orthorhombic InLa$_{3}$Mg$_{2}$ in Cmmm, orthorhombic; ML-DFT-r2SCAN; bulk modulus: 38.3 GPa
rhombohedral copper aluminum oxide (01-12) with a tetragonal magnesium fluoride (110) overlayer; ML-r2SCAN+rVV10 with HSE06 band edges; valence band offset of MgF$_{2}$ with respect to CuAlO$_{2}$: -5.42 eV
orthorhombic GaO$_{4}$V in Cmcm, orthorhombic, O-site N ($\mathrm{N_{O}}$), defect formation energy minimized over growth conditions; ML-r2SCAN with HSE06 band edges (remark: further charges may be stable); formation energy ΔE$_{f}$ with the Fermi level at the center of the bandgap: 3.71 eV
rhombohedral CO$_{3}$Zn in R-3c, rhombohedral, Zn-site Co (CoZn), defect formation energy minimized over growth conditions; ML-r2SCAN with HSE06 band edges (remark: further charges may be stable); formation energy ΔE$_{f}$ with the Fermi level at the center of the bandgap: -0.04 eV
tetragonal Ag$_{3}$AuSb$_{8}$Tb$_{4}$ in P4/nmm, tetragonal; ML-DFT-r2SCAN; plasma frequency: 4.52 eV
tetragonal Cd$_{4}$MgTe$_{5}$(1 0 0) slab in I-4, tetragonal; ML-r2SCAN+rVV10; ionisation energy: 5.67 eV
orthorhombic CdMgO$_{4}$Sn in Cmmm, orthorhombic; ML-r2SCAN+U; effective mass of holes: 1.92 m_0
MgHgBe2Se4 in I-4, interstitial Li; an ML model of the study of a defect (r2SCAN+rVV10, against HSE06's band edges) (remark: further charges may be stable); defect formation enthalpy at mid-gap E$_{F}$ under the growth conditions most favourable to the defect: 0.71 eV